Estimated by a model fitted to DFT

According to ML-HSE06, an extra Na atom between lattice sites with substitutional Se on the N site as its nearest neighbour in wurtzite AlN (space group P63mc) has a binding energy (positive if they attract) (Fermi level at mid-gap) of -0.42 eV.
At the ML-HSE06 level, a complex of an interstitial F atom and the Cr-on-C substitution at nearest-neighbour separation in 4H-SiC (remark: shallow levels aren't counted) shows a location of ε(+3/+1) above the valence band edge of 0.35 eV.
At the surrogate r2SCAN level, Mo in interstitial configuration carrying total charge +2 in ZnSe (space group F-43m) (zinc-blende) shows a migration energy of 0.83 eV.
At the ML-HSE06 level, the nearest-neighbour configuration of Si on the La sublattice and the N-on-O substitution in hexagonal La2O3 (space group P-3m1) shows a binding energy (Fermi level at the conduction band's bottom) of 0.38 eV.
At the ML-HSE06 level, interstitial Si next to interstitial Si in silicon (remark: shallow levels aren't counted) shows a location of ε(+1/0) above the valence band edge of 0.37 eV.
According to ML-r2SCAN, interstitially diffusing N, q = +3 in θ-Al2O3 has a migration barrier of 1.22 eV.
At the ML-HSE06 level, vacancy-assisted B on Hf sites (with V_Hf) carrying total charge -5 in HfO2 (monoclinic) shows a migration barrier of 2.33 eV.
At the surrogate HSE06 level, one H atom in an interstitial position paired with Si on the O sublattice at nearest-neighbour distance in monoclinic ZrO2 shows a binding energy associated with Si_O(+6) + H_i(+1) → Si_O–H_i(+7) of -0.55 eV.
According to ML-predicted HSE06, one Ga atom in an interstitial position with the Mo-on-Ga substitution as its nearest neighbour in wurtzite GaN (remark: shallow levels aren't counted) has a ε(+5/+4) measured down from the conduction band edge of 3.07 eV.
At the surrogate HSE06 level, N occupying one O site in the first coordination shell of the W_Hf substitutional defect in hafnon (HfSiO4) shows a binding energy (attraction positive) for N_O(+4) + W_Hf(+2) → N_O–W_Hf(+6) of -2.17 eV.
At the ML-predicted HSE06 level, one P atom in place of a host Ga atom next to the Ga monovacancy in zinc-blende GaAs (space group F-43m) shows a binding energy associated with P_Ga(+2) + v_Ga(-1) → P_Ga–v_Ga(+1) of 0.99 eV.
According to ML-estimated HSE06, one Li atom in place of a host Si atom immediately neighbouring Al substituting for Si in α-quartz SiO2 (space group P3221) has a binding energy (positive if they attract) (Al_Si(-1) + Li_Si(-3) → Al_Si–Li_Si(-4)) of -2.41 eV.
According to estimated HSE06, the interstitial W atom with charge 0 in GaP (space group F-43m) (zinc-blende) has a hopping barrier for long-range diffusion of 1.33 eV.
At the ML-estimated HSE06 level, a complex of Mo substituting for Ga and interstitial N in β-Ga2O3 (space group C2/m) (remark: shallow levels aren't counted) shows a location of ε(+1/0) above the valence band edge of 2.65 eV.
According to ML-predicted HSE06, a complex of Se occupying one Sb site and Al substituting for Ga at nearest-neighbour separation in zinc-blende GaSb has a complex binding energy, Al_Ga(0) + Se_Sb(+1) → Al_Ga–Se_Sb(+1) of 0.12 eV.
At the surrogate HSE06 level, a nearest-neighbor pair of Lu in place of one Ge atom and substitutional Bi on the Si sublattice in zinc-blende SiGe (space group F-43m) (an ordered alloy) shows a binding energy for all-neutral constituents of 1.56 eV.
According to ML-HSE06, Mo atom at an interstitial site in the +1 charge state in litharge-type SnO has an activation energy for migration of 1.03 eV.
At the estimated r2SCAN level, the interstitial Bi atom with charge +5 in anatase TiO2 shows a kinetic barrier to long-range diffusion of 1.97 eV.
At the ML-HSE06 level, the +3 state of W_i in BeO (space group P63mc) (wurtzite) shows a long-range migration barrier of 2.26 eV.
According to ML-HSE06, a complex of Re occupying one Hf site and the Y-on-Zr substitution at nearest-neighbour separation in Hf0.5Zr0.5O2 in hafnia's polar orthorhombic form, with Hf and Zr in alternate (001) planes has an energy gain upon Re_Hf(-2) + Y_Zr(-1) → Re_Hf–Y_Zr(-3) of -0.15 eV.
According to ML-HSE06, arsenic incorporated on the oxygen sublattice adjacent to a vanadium interstitial in sinoite (Si2N2O) (remark: shallow levels aren't counted) has a transition level above valence band (0/-1) of 5.23 eV.
At the ML-predicted HSE06 level, the Al_Ge substitutional defect paired with the Ca_Ge substitutional defect at nearest-neighbour distance in hexagonal GeO2 (remark: shallow levels aren't counted) shows a transition level above valence band (-1/-2) of 3.1 eV.
According to ML-HSE06, the As_Zn substitutional defect immediately neighbouring an extra N atom between lattice sites in InGaZnO4 (space group P2/m) (an ordered alloy) has a complex binding energy with E_F at the valence band's top of -2.17 eV.
According to ML-estimated HSE06, the Te_N-Ti_Si complex in β-Si3N4 (space group P63/m) has a pair binding energy (Te_N(0) + Ti_Si(-1) → Te_N–Ti_Si(-1)) of 1.86 eV.
At the estimated r2SCAN level, interstitial Pd atoms in the +2 charge state in ZnO (wurtzite) shows an activation energy for migration of 0.98 eV.
According to ML-HSE06, P on La's site next to Sr on La's site in rhombohedral LaAlO3 has a binding energy (positive if they attract) (P_La(+2) + Sr_La(-1) → P_La–Sr_La(+1)) of 0.45 eV.
According to estimated r2SCAN, Mn on the C site paired with a C vacancy carrying total charge 0 in C (diamond-cubic) has a hopping barrier for long-range diffusion of 7.79 eV.
According to surrogate HSE06, a nearest-neighbor pair of Fe substituting for Cd and As replacing a Te atom in zinc-blende CdTe (space group F-43m) has a defect-pair binding energy for As_Te(-1) + Fe_Cd(0) → As_Te–Fe_Cd(-1) of 0.13 eV.
At the estimated HSE06 level, Al(i)^+1 in Cu2O (cuprite) shows a migration barrier of 0.82 eV.
At the ML-predicted HSE06 level, the 1NN complex of an interstitial Fe atom with a single C atom replacing S in bulk 2H-WS2 shows a pair binding energy for a Fermi level at the conduction band's bottom of 1.61 eV.
According to estimated HSE06, a beryllium atom occupying a molybdenum site next to a niobium atom occupying a molybdenum site in bulk 2H-MoS2 has a binding energy associated with Be_Mo(-2) + Nb_Mo(-1) → Be_Mo–Nb_Mo(-3) of -0.87 eV.
At the surrogate HSE06 level, the Cd_Sc-V_Sc pair with charge -4 in Sc2O3 (space group Ia-3) (bixbyite) shows a hopping barrier for long-range diffusion of 2.36 eV.